# Output of a DFT surrogate for real and hypothetical materials

ML-HSE predicts that ZrSnSe4 [P-3m1] has an estimated band gap with spin-orbit coupling of 0.3 eV.